Estimated by a model fitted to DFT

| compound | functional | remark | W$_{sep}$ [J/m²] |
|---|---|---|---|
| Ti$_{2}$GaN(0001)/Th(111) interface | surrogate r²SCAN+rVV10 | - | 3.12 |
| Ru$_{2}$Si(100)/Pb(100) interface | surrogate r²SCAN+rVV10 | - | 2.56 |
| Im-3m Cr(110) on Cmc21 K2S3(100) | surrogate r²SCAN+rVV10 | this method failed a lab check: work of separation | 2.64 |
| Au(111)/FeSi-structured RhSi(110) stack | surrogate r²SCAN+rVV10 | this method has passed no lab check, and failed one on pairs that react | 2.5 |
| Sr(001)/monazite-structured LaPO$_{4}$(001) stack | surrogate r²SCAN+rVV10 | this method failed a lab check: a work of adhesion's change between two substrates | 0.86 |
| Nb$_{3}$Pt(111)/Os(0001) interface | surrogate r²SCAN+rVV10 | - | 5.16 |
| RuAl(111)/δ-NbN(100) interface | surrogate r²SCAN+rVV10 | - | 3.5 |
| Ta$_{4}$AlC$_{3}$(0001)/HgIn(10-14) interface | surrogate r²SCAN+rVV10 | - | 2.6 |
| InF$_{3}$(10-14)/TiO$_{2}$(101) (I4$_{1}$/amd) interface | surrogate r²SCAN+rVV10 | - | 1.46 |
| P-62m Pd2Si(11-21) on P4/mbm Hf3Si2(110) | surrogate r²SCAN+rVV10 | - | 3.88 |
| NbP(001)/CuBr(110) interface | surrogate r²SCAN+rVV10 | this method failed a lab check: work of separation | 2.14 |
| Zr$_{2}$InN(0001)/HfN(100) interface | surrogate r²SCAN+rVV10 | - | 2.35 |
| P213 RuSi(110) on F-43m BeS(110) | surrogate r²SCAN+rVV10 | - | 1.58 |
| P-6m2 MoC(10-10) on I-42d ZnSnAs2(100) | surrogate r²SCAN+rVV10 | this method failed a lab check: work of separation | 1.71 |
| P63/mmc Tl(0001) on P6/mmm HfB2(10-11) | surrogate r²SCAN+rVV10 | - | 1.56 |
| Ti$_{2}$InN(0001)/TbMg(100) interface | surrogate r²SCAN+rVV10 | - | 3.2 |
| ScB$_{2}$(10-11)/Yb(100) interface | surrogate r²SCAN+rVV10 | - | 2.14 |
| Imm2 Cu2GeTe3(101) on Pm-3n Nb3Te(111) | surrogate r²SCAN+rVV10 | - | 3.09 |
| Fm-3m HfN(100) on Fm-3m GdSb(100) | surrogate r²SCAN+rVV10 | - | 1.8 |
| Tm$_{2}$O$_{2}$S(0001)/Si(111) interface | surrogate r²SCAN+rVV10 | - | 1.84 |
| P63/mmc Sr(10-11) on Im-3m Mo(111) | surrogate r²SCAN+rVV10 | - | 2.3 |
| Pmn21 AgCu2PS4(010) on I4/mcm RbN3(100) | surrogate r²SCAN+rVV10 | - | 0.41 |
| Ni(111) on Ti-ended Ti3SiC2(0001) (312 MAX structure) | surrogate r²SCAN+rVV10 | this method has passed no lab check, and failed one on pairs that react | 5.35 |
| LiPd(10-10)/Mo$_{2}$B(001) interface | surrogate r²SCAN+rVV10 | - | 3.8 |
| Fd-3m LiZn(111) on P63/mmc Hf3Al3C5(0001) | surrogate r²SCAN+rVV10 | - | 1.83 |
| YbSi$_{2}$(11-21)/Co$_{2}$MnGa(100) interface | surrogate r²SCAN+rVV10 | - | 3.81 |
| YIr$_{2}$(100)/YPd$_{3}$(100) interface | surrogate r²SCAN+rVV10 | - | 3.44 |
| Gd$_{3}$BiO$_{3}$(20-1)/In$_{2}$Ge$_{2}$O$_{7}$(010) interface | surrogate r²SCAN+rVV10 | - | 1.98 |
| P4/mbm Hf3Ge2(111) on I4/mmm WSi2(110) | surrogate r²SCAN+rVV10 | - | 3.78 |
| Ta$_{2}$C(0001)/SrCl$_{2}$(111) interface | surrogate r²SCAN+rVV10 | this method failed a lab check: work of separation | 0.66 |
| C2/m NbAs2(20-1) on P4/mmm K2PdCl4(001) | surrogate r²SCAN+rVV10 | this method failed a lab check: work of separation | 0.24 |
| P-6m2 WC(10-10) on Cmcm CaAg(001) | surrogate r²SCAN+rVV10 | - | 2.46 |